Machine-learning estimates, not calculations

[ML-predicted DFT-HSE06] monoclinic zirconia (P2_1/c), (In_Zr + Ba_Zr) complex: complex binding energy (energy cost of separating the pair) for Fermi level in the middle of the gap = -0.1 eV
[ML-estimated DFT-HSE06] θ-Al2O3 (C2/m), B on Al's site next to Fe on Al's site (remark: shallow levels aren't counted): (+/0) charge transition level above the VBM = 0.93 eV
[ML-DFT-r2SCAN] SiC (P63mc), Mn migration by the vacancy mechanism, 4H, on C's site, paired with a vacancy of C, charge +2: migration barrier = 5.04 eV
[ML-DFT-HSE06] ZB gallium arsenide, (Zr_Ga + Si_Ga) complex (remark: shallow levels aren't counted): (2+/0) charge transition level above the VBM = 1.33 eV
[ML-estimated DFT-HSE06] wurtzite gallium nitride, (Mn_i + B_Ga) complex (remark: shallow levels aren't counted): (3+/2+) charge transition level above the VBM = 0.84 eV
[estimated DFT-HSE06] ferroelectric orthorhombic hafnium oxide, (Va_Hf + W_Hf) complex: complex binding energy (energy cost of separating the pair) for (W_Hf-Va_Hf)⁴⁻ from W_Hf⁰ + Va_Hf⁴⁻ = 0.19 eV
[estimated DFT-HSE06] beta-gallium oxide, (F_i + Ge_Ga) complex: complex binding energy (energy cost of separating the pair) for (Ge_Ga-F_i)⁺ from Ge_Ga⁺ + F_i⁰ = -0.07 eV
[estimated DFT-HSE06] wurtzite aluminum nitride (P6_3mc), (Re_Al + Mn_Al) complex: complex binding energy (energy cost of separating the pair) for Fermi level at the conduction band minimum = 0 eV